Estimates from a network trained on simulations for real and hypothetical materials (not first-principles results).

TiPt2 [I4/mmm, No. 139] was studied in ML-DFT-r2SCAN, where its resistivity times mean free path equals 10 ×10⁻¹⁶ Ω m². Within ML-r2SCAN+rVV10, Mo4SiS4 [Pbam, No. 55] is found to have a minimum lattice thermal conductivity of 0.66 W/(m K). ZrTi2Mn [Immm, No. 71] was studied in ML-DFT-r2SCAN, where its lowest plasma frequency equals 3.3 eV. amorphous 67.5SiO2·16.3K2O·12SrO·4.2Li2O was studied in ML-r2SCAN with HSE06's shift (remark: a learned potential made the glass; this method failed a lab check), where its refractive index at 633 nm equals 1.52.